Predictions of a model fitted to DFT

A (110) slab of monoclinic SnBa6O2 (No. 12) was studied in ML-r2SCAN+rVV10, where its work function equals 2.32 eV.
monolayer Bi2Se3 on Ru(10-11) was studied in ML-r2SCAN+rVV10, where its unrelaxed work of separation equals 4.14 J/m².
Within ML-r2SCAN with HSE06 band edges, titanium-site vanadium in tetragonal Ti2Sm2O5S2 (No. 139) (in the growth that favours it most) (remark: further charges may be stable) is found to have a formation energy with Fermi level in mid gap of 0.45 eV.
Within ML-r2SCAN meta-GGA, triclinic Zr3MgO4N2 (No. 1) is found to have a predicted band gap of 3.23 eV.
Within ML-r2SCAN with HSE06 band edges, a Zr2Cu/β-Ga2O3(100) stack (remark: this method failed a lab check) is found to have an electron barrier of 0.09 eV.
Within ML-HSE06 hybrid DFT, barium-site lanthanum in monoclinic In2BaO4 (No. 14) (remark: further charges may be stable) is found to have a transition level above valence band (+1/0) of 2.70 eV.
The Y–Mg exchange defect in cubic MgY2S4 (No. 227) (charge: 0) was studied in ML-r2SCAN+rVV10, where its energy to exchange two nearby atoms equals 1.42 eV.
The (111) surface of Si31Sn (Fm-3m) was studied in ML-r2SCAN meta-GGA, where its surface energy equals 1.40 J/m².